Learned estimates of DFT results (not calculations)

[ML-r2SCAN] NbPdHf (space group No. 29): imaginary dielectric function ε2(633 nm) = 25.0
[ML-r2SCAN] Mg6Ir3Pd2Ru (space group No. 67): imaginary dielectric function ε2(633 nm) = 15.0
[ML-r²SCAN+rVV10] Sb6PTe3O2 (space group No. 12): imaginary dielectric function ε2(633 nm) = 33.0
[ML-r2SCAN] Y5Pt2Bi (space group No. 140): imaginary dielectric function ε2(633 nm) = 12.7
[ML-r2SCAN] La6V12Fe2BRh36 (space group No. 25): imaginary dielectric function ε2(633 nm) = 35.3
[ML-r2SCAN] SrMgSn (space group No. 129): imaginary dielectric function ε2(633 nm) = 23.5
[ML-r2SCAN] Zr3PtIn2 (space group P4/mmm): imaginary dielectric function ε2(633 nm) = 17.2
[ML-r2SCAN] AlAg5 (space group No. 71): imaginary dielectric function ε2(633 nm) = 7.2
[ML-r2SCAN] Ta2Ni3B2 (space group No. 65): imaginary dielectric function ε2(633 nm) = 25.2
[ML-r2SCAN] BaAg3Ga (space group No. 74): imaginary dielectric function ε2(633 nm) = 15.9
[ML-r2SCAN] Ba2PdRh3Co4 (space group No. 115): imaginary dielectric function ε2(633 nm) = 20.6
[ML-r2SCAN] CuNb2In (space group P4/mmm): imaginary dielectric function ε2(633 nm) = 18.8
[ML-r2SCAN] Sr2AlGe (space group No. 11): imaginary dielectric function ε2(633 nm) = 14.2
[ML-r²SCAN+rVV10] Mg9Nb2Ge4Mo2S20 (space group No. 221): imaginary dielectric function ε2(633 nm) = 3.7
[ML-r2SCAN] SrRuLaP (space group No. 164): imaginary dielectric function ε2(633 nm) = 13.2
[ML-r2SCAN] Sr2Au7Nb (space group No. 115): imaginary dielectric function ε2(633 nm) = 14.7
[ML-r2SCAN] Mg6Au5In (space group P-3m1): imaginary dielectric function ε2(633 nm) = 14.9
[ML-r2SCAN] ZrAlIn3 (space group No. 221): imaginary dielectric function ε2(633 nm) = 19.4
[ML-r2SCAN] SrCaAl (space group No. 63): imaginary dielectric function ε2(633 nm) = 9.3
[ML-r2SCAN] Y3NiIn2Ga3 (space group No. 189): imaginary dielectric function ε2(633 nm) = 22.4
[ML-r2SCAN] Mg6AlS8 (space group No. 225): imaginary dielectric function ε2(633 nm) = 0.7
[ML-r²SCAN+rVV10] TmAgCuTe3 (space group No. 11): imaginary dielectric function ε2(633 nm) = 3.7
[ML-r2SCAN] SrZrIn3SnRh (space group Cm): imaginary dielectric function ε2(633 nm) = 22.2
[ML-r2SCAN] YGeZn (space group Cmcm): imaginary dielectric function ε2(633 nm) = 19.2